A fitted model's guesses for real and hypothetical materials:

With ML-r²SCAN, we obtain for the (1-10) surface of triclinic nickel molybdenum oxide NiMoO4 (P-1, triclinic) an ionization energy of 7.09 eV.
With ML-r²SCAN, we obtain for the (10-11) surface of rhombohedral nickel iridium oxide NiIrO3 (R-3, rhombohedral) an ionization energy of 5.05 eV.
Calculations on the (100) surface of Y4PdO7 (P-1) with ML-r²SCAN yield an ionization energy of 5.18 eV.
With ML-r²SCAN, we obtain for the (010) surface of orthorhombic neptunium chromium copper sulfide NpCrCu4S6 (Amm2, orthorhombic) an ionization energy of 5.29 eV.
With ML-r2SCAN+rVV10, we obtain for the (101) surface of Rb2NdBr5 (Pnma) (remark: 4f levels left out) an ionization energy of 6.28 eV.
With ML-r²SCAN, we obtain for the (010) surface of monoclinic rubidium aluminum oxide Rb3AlO3 (C2/m, monoclinic) an ionization energy of 2.54 eV.
With ML-r²SCAN, we obtain for the (010) surface of orthorhombic Ga2MgSiO6 (Cmcm, orthorhombic) an ionization energy of 7.49 eV.
With ML-r²SCAN, we obtain for the (110) surface of orthorhombic lanthanum aluminum oxide LaAlO3 (Ibca, orthorhombic) an ionization energy of 5.83 eV.